These calculated values have been blurred a little, so none is exact

approximate HSE06 run on 2H-aluminum nitride, Ca_Al–Ca_Al complex finished: binding energy Eb for Fermi level in the middle of the gap (isolated defects minus complex) = -0.62 eV
approximate HSE06 run on monoclinic HfO2 (space group P21/c), Lu on Hf's site next to Sn on Hf's site finished: binding energy Eb for Fermi level in the middle of the gap (isolated defects minus complex) = -0.52 eV
approximate HSE06 run on quartz (silica) (space group P3_221, no. 154), H_i–H_i complex (remark: the host may rearrange around H_i–H_i(-2)) finished: binding energy Eb for H_i′ + H_i′ ⇌ (H_i-H_i)′′ (isolated defects minus complex) = -0.77 eV
approximate HSE06 run on rutile GeO2 (space group P42/mnm), As on Ge's site next to F on O's site finished: binding energy Eb for Fermi level at the valence band maximum (isolated defects minus complex) = -0.62 eV
approximate HSE06 run on zinc-blende gallium arsenide (space group F-43m, no. 216), N_As–N_As complex finished: binding energy Eb for N_As× + N_As× ⇌ (N_As-N_As)× (isolated defects minus complex) = 0.41 eV
approximate HSE06 run on C-type yttrium oxide, Al_Y–Zr_Y complex finished: binding energy Eb for Fermi level in the middle of the gap (isolated defects minus complex) = 0.1 eV
approximate HSE06 run on zircon (ZrSiO4), F_O–v_Si complex (remark: F_O–v_Si can rearrange into a lower defect; the host may rearrange around v_Si(-1); v_Si can rearrange into a lower defect) finished: binding energy Eb for F_O• + v_Si′ ⇌ (F_O-v_Si)× (isolated defects minus complex) = 2.2 eV
approximate HSE06 run on IGZO (InGaZnO4) (space group P2/m, no. 10), O_i–O_i complex, chemically ordered alloy finished: binding energy Eb for O_i• + O_i• ⇌ (O_i-O_i)•• (isolated defects minus complex) = -0.52 eV
approximate HSE06 run on molybdenite (molybdenum disulfide) (space group P6_3/mmc, no. 194), Se_S–Ti_Mo complex finished: binding energy Eb for Se_S× + Ti_Mo′′ ⇌ (Se_S-Ti_Mo)′′ (isolated defects minus complex) = -0.08 eV
approximate HSE06 run on 3C-SiC (space group F-43m), Al on Si's site next to a vacancy of Si (remark: Al_Si–v_Si can rearrange into a lower defect; v_Si can rearrange into a lower defect) finished: binding energy Eb for Fermi level at the conduction band minimum (isolated defects minus complex) = -0.59 eV
approximate HSE06 run on Si2N2O (space group Cmc21), F on O's site next to a vacancy of O finished: binding energy Eb for F_O′ + v_O× ⇌ (F_O-v_O)′ (isolated defects minus complex) = -0.1 eV
approximate HSE06 run on bixbyite indium oxide, Al_In–N_O complex (remark: the host may rearrange around Al_In–N_O(+5); Al_In–N_O(+5) may not be converged) finished: binding energy Eb for Al_In• + N_O•••• ⇌ (Al_In-N_O)••••• (isolated defects minus complex) = 0.58 eV
approximate HSE06 run on wurtzite zinc oxide, F_O–Ga_Zn complex finished: binding energy Eb for neutral pair from neutral constituents (isolated defects minus complex) = -0.8 eV
approximate HSE06 run on diamond cubic silicon, Pt_Si–Sn_Si complex finished: binding energy Eb for Fermi level at the conduction band minimum (isolated defects minus complex) = 0.48 eV
approximate HSE06 run on baddeleyite (zirconia), Ca_Zr–Sc_Zr complex (remark: the host may rearrange around Ca_Zr–Sc_Zr(0); the host may rearrange around Ca_Zr(0)) finished: binding energy Eb for neutral pair from neutral constituents (isolated defects minus complex) = 1.02 eV
approximate HSE06 run on β-gallium oxide, N_O–Li_i complex finished: binding energy Eb for N_O• + Li_i• ⇌ (N_O-Li_i)•• (isolated defects minus complex) = -0.01 eV
approximate HSE06 run on cubic boron arsenide, Si_B–v_B complex finished: binding energy Eb for Si_B• + v_B′ ⇌ (Si_B-v_B)× (isolated defects minus complex) = 0.45 eV
approximate HSE06 run on β-silicon nitride, Al_Si–C_Si complex finished: binding energy Eb for Al_Si× + C_Si× ⇌ (Al_Si-C_Si)× (isolated defects minus complex) = 0.64 eV
approximate HSE06 run on rock-salt magnesium oxide, F_O–Ti_Mg complex finished: binding energy Eb for F_O• + Ti_Mg× + e⁻ ⇌ (F_O-Ti_Mg)× (isolated defects minus complex) = 0.37 eV
approximate HSE06 run on diamond-cubic germanium, N_Ge–F_i complex finished: binding energy Eb for Fermi level at the conduction band minimum (isolated defects minus complex) = 0.18 eV
approximate HSE06 run on wurtzite GaN (space group P63mc), Ca on Ga's site next to Mn on Ga's site finished: binding energy Eb for Ca_Ga′ + Mn_Ga× ⇌ (Ca_Ga-Mn_Ga)′ (isolated defects minus complex) = 0.47 eV
approximate HSE06 run on HZO (HfZrO4) (space group Pc, no. 7), Al_Hf–W_Hf complex, chemically ordered alloy finished: binding energy Eb for Al_Hf′ + W_Hf•• ⇌ (Al_Hf-W_Hf)• (isolated defects minus complex) = 0.41 eV
approximate HSE06 run on rhombohedral lanthanum aluminate, Hf_Al–Si_Al complex finished: binding energy Eb for neutral pair from neutral constituents (isolated defects minus complex) = -0.41 eV
approximate HSE06 run on corundum (alumina), La_Al–Zr_Al complex finished: binding energy Eb for La_Al• + Zr_Al• ⇌ (La_Al-Zr_Al)•• (isolated defects minus complex) = 0.52 eV